Surrogate-model predictions

Calculations on orthorhombic Pd7Se4(010) on top of hexagonal tungsten mononitride (10-10) with ML-estimated r2SCAN+rVV10 yield a work of separation of 1.4 J/m².
Calculations on orthorhombic ruthenium diboride (001) on top of trigonal barium zincate (10-10) with ML-estimated r2SCAN+rVV10 (remark: this method failed a lab check: work of separation) yield a work of separation of 2.1 J/m².
With ML-estimated r2SCAN+rVV10, we obtain for hexagonal scandium oxysulfide (0001) on top of cubic boron arsenide (111)B a work of separation of 1.3 J/m².
With ML-estimated r2SCAN+rVV10, we obtain for α-V2C(010) on top of tetragonal titanium diantimonide (110) a work of separation of 3 J/m².
With ML-estimated r2SCAN+rVV10, we obtain for cubic ruthenium aluminide (110) on top of tetragonal strontium disulfide (112) (remark: this method failed a lab check: work of separation) a work of separation of 2.2 J/m².
With ML-estimated r2SCAN+rVV10, we obtain for Fd-3m LaMg2(110) on Im-3m V(100) a work of separation of 2.5 J/m².
Calculations on antiperovskite Ti3AlN(110) on top of cation-ordered rock-salt lithium orthoniobate (110) with ML-estimated r2SCAN+rVV10 (remark: this method failed a lab check: work of separation) yield a work of separation of 2.1 J/m².
With ML-estimated r2SCAN+rVV10, we obtain for P-6m2 WC(11-20) on Fm-3m La(110) a work of separation of 3.7 J/m².
Calculations on Pnma BaI2(001) on R-3m Ba3Nb2O8(0001) with ML-estimated r2SCAN+rVV10 yield a work of separation of 0.6 J/m².
With ML-estimated r2SCAN+rVV10, we obtain for lead(001) in contact with calcium oxide (001) (remark: this method failed a lab check: a work of adhesion's change between two substrates) a work of separation of 0.4 J/m².
With ML-estimated r2SCAN+rVV10, we obtain for P63/mmc V2GaC(0001) on Pmc21 ScAlN2(110) [wurtzite (10-10)] (remark: this method failed a lab check: work of separation) a work of separation of 2.8 J/m².
With ML-estimated r2SCAN+rVV10, we obtain for FeB-type zirconium monogermanide (110) on top of tetragonal lanthanum oxybromide (001) (remark: this method failed a lab check: work of separation) a work of separation of 0.5 J/m².